Surrogate-model predictions

Im-3m Nb(110) on Fm-3m ThSe(100) by ML-estimated r²SCAN+rVV10 → ideal work of separation (W_sep) 2.24 J m-2
hexagonal WS2(0001) on a rhombohedral RbHoS2(10-14) substrate by ML-estimated r²SCAN+rVV10 → ideal work of separation (W_sep) 0.29 J m-2